Estimated by a model fitted to DFT

| Compound | Symmetry | Case | Theory | Remark | Result |
|---|---|---|---|---|---|
| zinc-blende GaAs | F-43m, cubic | Cl incorporated on the As sublattice paired with Mg incorporated on the Ga sublattice | ML-predicted HSE06 hybrid DFT | - | binding energy (energy released on pairing) for n-type limit, EF = Ec 0.76 eV |
| 4H-SiC | - | As incorporated on the Si sublattice paired with F incorporated on the Si sublattice | estimated HSE06 hybrid DFT | shallow levels aren't counted | E_CBM - E(0/-) 0.41 eV |
| fcc Ir | Fm-3m, cubic | Vac_Ir-mediated Ca_Ir diffusion | estimated r2SCAN meta-GGA | - | migration barrier 2.54 eV |
| hexagonal GaN | - | Lu incorporated on the Ga sublattice paired with Sr incorporated on the Ga sublattice | estimated HSE06 hybrid DFT | shallow levels aren't counted | E(+/0) - E_VBM 0.3 eV |